Task: estimate the ML-HSE06 with spin-orbit coupling where it matters, averaged at 300 K, over all directions result for Dy4GaSbS9 (Aea2).
Answer: average hole effective mass (HSE06) 2.8 m_0

Task: estimate the ML model of the study of adsorption in HSE06 (starting from r2SCAN's structures) result for a (102) slab of La₄AuSn₈ (No. 25).
Answer: HSE06-calculated oxygen adsorption energy ΔE_O -1.3 eV

Q: What does ML-r2SCAN+rVV10 give for P63mc ZnO(0001)A on Fm-3m CaSe(100), fit 2 (remark: this method failed a lab check)?
A: The ideal work of separation (W_sep) is 1.5 J/m2.

Q: What does ML-r2SCAN+rVV10 give for the (001) surface of CsAu4 (Fmmm)?
A: The surface energy σ is 0.3 J/m2.

Q: What does ML-r2SCAN+rVV10 give for P63/m Ti3Se4(10-10) on P63/mmc WSe2(0001) (remark: this method failed a lab check)?
A: The ideal work of separation (W_sep) is 0.5 J/m2.

Task: estimate the ML-r2SCAN+rVV10 with HSE06 band edges result for Fm-3m LiF(100) on I41/amd NbBO4(100).
Answer: VBO (LiF relative to NbBO₄) -1.8 eV

Task: estimate the ML-r²SCAN result for CeNdCd₆P₆ (No. 198).
Answer: average electron effective mass 1.8 m_0

Q: What does an ML model of the study of adsorption in HSE06+D4 (starting from r2SCAN's structures) give for a (011) slab of CdBeTe₂ (No. 33)?
A: The CO adsorption energy (HSE06+D4) is -0.7 eV.